Estimates, from a fitted model

Each compound, then its ML-estimated bulk modulus [GPa]
Sn₄Ge₂O is 55
Eu₂BeP₂ is 60
BI is 17.9
Ga(BrO₃)₃ is 25.8
SrF₂Fe₉ is 106
SrLa₂F₈ is 84
As₃N₅ [Imm2] is 57
CaYSi₄N₇ is 185
Ba₀.₉₅Cu₀.₀₅AlF₅ is 47.2
Zn(ClO3)2 is 20.9
Cu₀.₀₅₀₆Ti₅.₀₁₀₄Ge₂.₃₅₆Al₀.₅₈₃ is 129
CaKO₄P is 62
K₀.₈Ce₀.₂ is 4.49
SnCrP is 89
KV(CO₃)₂ is 53
Mn₃Fe₂F₁₂ is 64